# Neural-network predictions for known or invented materials (not simulated directly)

formula & symmetry & case & functional & remark & result \\
\hline
amorphous Si₀.₇₇Zr₀.₀₉Ca₀.₀₇B₀.₀₇O₁.₁₈N₀.₄₈ & - & - & ML-DFT (r2SCAN) & a learned potential made the glass & ε(0) 6.7 \\
orthorhombic Pd₂STe₂ & Pmmn & - & ML-r2SCAN+rVV10 & - & predicted E_gap 0.0 eV \\
thiospinel CuS₄Zr₂ & - & (100) surface & ML-DFT (r2SCAN) & - & r2SCAN Ead(NH₂) -0.3 eV \\
triclinic Ba₂Cd₃Li₁₀S₈Se₁₂Si₅ & P1̄ & - & ML-r2SCAN+rVV10 & without LO-TO splitting & highest phonon wavenumber at q = 0 (without LO–TO splitting) 555 cm⁻¹ \\
ZnBi4Au3O8 & Cmcm & - & ML-DFT (r2SCAN) & - & hole mass 1.4 m_e \\
triclinic C₁₄H₉Cl₂Br₃O₃S & P1̄ & - & ML-hybrid DFT (HSE06) & - & predicted E_gap 4.2 eV \\
monoclinic O₃ScTl & C2 & - & ML-DFT (r2SCAN) & - & electron band mass 0.4 m_e \\
triclinic Fe₁₀H₁₂O₂ & P1̄ & - & ML-r2SCAN+rVV10 & - & electron band mass 3 m_e \\
AuCu3 on Si(111), with segregated Be & - & - & ML-DFT (r2SCAN) & - & interface energy per unit area 0.6 J m⁻² \\
orthorhombic Au₄Ge₂Sn₂Zr₃ & Immm & - & ML-DFT (PBEsol) & - & electron-phonon resistivity at 300 K 64 μΩ·cm \\
Ga₆₉Cu₂₃Au₈ glass & - & - & ML-DFT (r2SCAN) & a learned potential made the glass; the modulus is about 15% above a fully relaxed glass's & modulus of elasticity in tension 71 GPa \\
amorphous SiO2/HfO2 with an oxide layer of 75% Sm and 25% Pa & - & - & ML-DFT (r2SCAN) & a learned potential made the glass; this method failed a lab check; the HfO2 is largely crystalline & threshold-voltage change (ΔVTH) -0.34 V \\
amorphous As₄₀Sb₁₀Se₅₀ & - & - & ML-r2SCAN+D3 & a learned potential made the glass & predicted bandgap energy with band tails omitted 1.6 eV \\
triclinic F₇Re & P1̄ & - & ML-hybrid DFT (HSE06) & - & predicted E_gap 4.4 eV \\
SrAlSbO5 & C2/c & - & ML-hybrid DFT (HSE06) & - & predicted E_gap 4.7 eV \\
cubic CdS(110)/ZnAl₂O₄(100) junction & - & - & ML-r2SCAN+rVV10 with HSE06 band edges & - & band offset VBM(film) − VBM(substrate) 1.8 eV \\
triclinic Ga₂O₁₁Pb₃Sn₃ & P1̄ & - & ML-r2SCANh & - & high-frequency dielectric constant 4.9 \\
orthorhombic Al₈HfMo₁₁N₂₄ & Pmm2 & - & ML-DFT (r2SCAN) & - & predicted E_gap 0.3 eV \\
a-HfSiO₄ covered by crystalline HfNbN₂ & - & - & ML-DFT (r2SCAN) & a learned potential made the glass & work of separation with slabs frozen at the interface geometry 0.7 J m⁻² \\
orthorhombic N₃NbTh & Cmcm & - & ML-hybrid DFT (HSE06) & - & high-frequency dielectric constant 8 \\
amorphous Ga31Al29Zn26Mg14 oxide & - & - & ML-r2SCAN+rVV10 & a learned potential made the glass & formation energy -2.4 eV atom⁻¹ \\
amorphous Ta₂O₅-MgO-ZrO₂ (molar ratio 58.7:22.2:19) & - & - & ML-DFT (r2SCAN) & a learned potential made the glass & ε(0) 19 \\
amorphous B₂O₃-HfO₂-CaO (molar ratio 38.9:37.5:23.6) & - & - & ML-r2SCAN+rVV10 & a learned potential made the glass & modulus of elasticity in tension 77 GPa \\
cubic CoZr & Pm3̄m & Co and Zr on each other's sites, charge: 0 & ML-DFT (r2SCAN) & - & energy cost of swapping two nearby atoms 3.5 eV \\
LiTa3O8 & C2/c & - & ML-DFT (r2SCAN) & - & optical dielectric constant calculated with r2SCAN 4.7 \\
a-SiO₂/(Pm,Rb)Ox/a-HfO₂ (Pm:Rb = 75:25 in the interlayer) & - & - & ML-DFT (r2SCAN) & a learned potential made the glass; this method failed a lab check; the HfO2 is largely crystalline & threshold-voltage change (ΔVTH) -0.93 V \\
tetragonal CsN₂Pa & P4̄ & - & ML-r2SCAN+rVV10 & - & bulk elastic modulus 73 GPa \\
tetragonal Ga₂Se₂Yb & I4/mmm & - & ML-DFT (r2SCAN) & - & shear modulus G 22 GPa \\
amorphous SiO₂-SrO-Al₂O₃ (molar ratio 76.3:16.1:7.5) & - & - & ML-r2SCAN+rVV10 & a learned potential made the glass & modulus of elasticity in tension 67 GPa \\
K3TlBr4 & I4/mmm & - & ML-r2SCAN+rVV10 & - & predicted E_gap 3.5 eV \\
InₓGa₁₋ₓSb (x = 0.5)/InₓAl₁₋ₓSb (x = 0.4375) heterostructure, pseudomorphic on In₀.₃₇₅Ga₀.₆₂₅Sb(001) & - & - & ML-HSE06 with spin–orbit coupling & this method failed a lab check & band offset CBM(second layer) − CBM(first layer) 0.6 eV \\
AlAs₁₋ₓSbₓ (x = 0.625)/AlₓGa₁₋ₓSb (x = 0.125) heterostructure, pseudomorphic on In₀.₂₅Al₀.₇₅As(001) & - & - & ML-HSE06 with spin–orbit coupling & this method failed a lab check & band offset VBM(first layer) − VBM(second layer) -0.7 eV \\